ML-r2SCAN predicts that the Nb3S4 (210) surface (space group Pm-3m, cubic) has a surface formation energy of 0.48 J m-2. ML-r2SCAN predicts that the CrO3 (11-20) surface (space group P3, trigonal) has a surface formation energy of 0.17 J m-2. ML-r2SCAN gives the (10-12) surface of OsCo (space group P-6m2) a surface formation energy of 3.00 J m-2. ML-r2SCAN predicts that the (100) surface of K2Cu2HfSe4 (space group C2/m) has a surface formation energy of 0.34 J m-2. ML-r2SCAN+rVV10 predicts that the PrZnAsO (102) surface (space group P4/nmm, tetragonal) has a surface formation energy of 0.94 J m-2. ML-PBEsol predicts that the (101) surface of ScMg2In (space group P4/mmm) has a surface formation energy of 1.14 J m-2. ML-r2SCAN+rVV10 predicts that the (110) surface of K2TiReO6 (space group Fm-3m) has a surface formation energy of 1.24 J m-2. ML-r2SCAN predicts that the (0001) surface of GeTi2Sn3C2O9N2 (space group P3) has a surface formation energy of 0.04 J m-2. ML-r2SCAN+rVV10 gives the (20-1) surface of Li2Co2Se3 (space group C2/m) a surface formation energy of 0.40 J m-2. ML-r2SCAN gives the Ag2NiIn (100) surface (space group F-43m, cubic) a surface formation energy of 1.15 J m-2. ML-r2SCAN gives the CaFeSe3 (100) surface (space group P21/c, monoclinic) a surface formation energy of 0.29 J m-2. ML-r2SCAN predicts that the La5Al3Ag3Ir2 (20-21) surface (space group P6/m, hexagonal) has a surface formation energy of 0.98 J m-2.